ML estimates for real and hypothetical materials:

With ML-r2SCAN meta-GGA, we obtain for Cr in Ni at 900 K a free energy change per solute atom on segregation from the bulk to grain boundaries of -0.18 eV. Calculations on CdCu2Ce2 (space group C2/m, no. 12) with ML-r2SCAN meta-GGA yield a formation energy of -0.16 eV/atom. Calculations on the amorphous Al2O3/Ag3Al interface, with 4.5 O/nm² at the interface with ML-r2SCAN meta-GGA (remark: a learned potential made the glass; this method failed a lab check) yield a metal gate effective work function of 4.94 eV. With ML-r2SCAN+rVV10, we obtain for Pd(001) on B-ended AlB2(0001) (aluminium diboride structure) (remark: this method failed a lab check) a work of separation (WoS) of 4.31 J m-2. Calculations on LaAsTe(100) (Pnma) covered by Nb5Se4(110) (I4/m) with ML-r2SCAN+rVV10 with HSE06 band edges (remark: this method failed a lab check) yield a Schottky barrier height for electrons of 0.31 eV. Calculations on Zn2Bi6Te4Se2S5 (space group P-3m1, no. 164) with ML-HSE06 hybrid DFT yield an estimated electronic band gap of 0.93 eV. Calculations on Ir(111) (Fm-3m) on a Mo2B(101) (I4/mcm) substrate, fit 3 with ML-r2SCAN+rVV10 (remark: this method failed a lab check) yield a work of interfacial separation of 5.55 J m-2. With ML-HSE06 hybrid DFT, we obtain for C18H13AuFP (space group P-1, no. 2) an estimated electronic band gap of 4.03 eV. With ML-r2SCAN meta-GGA, we obtain for Ge3AsN3 (space group P31c, no. 159) a Tr(κL)/3 of the isotopically pure material at 300 K (BTE, r2SCAN functional) of 47 W/(m K). With ML-r2SCAN meta-GGA, we obtain for amorphous Si0.57Al0.19Sc0.17Y0.07O1.629N0.104 (remark: a learned potential made the glass) a formation energy per atom of -3.00 eV/atom. Calculations on AlYLa2O (space group R-3, no. 148) with ML-r2SCAN meta-GGA yield a bulk modulus B of 66 GPa. Calculations on Hf3Y4O12 (space group P-1, no. 2) with ML-HSE06 hybrid DFT yield an estimated electronic band gap of 6.20 eV. With ML-RPBE, we obtain for the (11-23) surface of CaRuAl4As2 (space group R-3m) a HCOO adsorption energy (RPBE) of -2.44 eV. Calculations on a substitutional N impurity at the O site in orthorhombic zirconium tungsten phosphate with ML-r2SCAN with HSE06 band edges (remark: further charges may be stable) yield a transition level ε(+/0) measured from the VBM of 1.16 eV. Calculations on the (001) surface plane of AuSc2As (space group Cmcm, no. 63) with ML-RPBE yield an OH adsorption energy (RPBE) of -1.54 eV. Calculations on the interface between CoSn2 and In2AsP(110) with ML-r2SCAN with HSE06 band edges (remark: this method failed a lab check) yield a Schottky barrier height for electrons of -0.01 eV.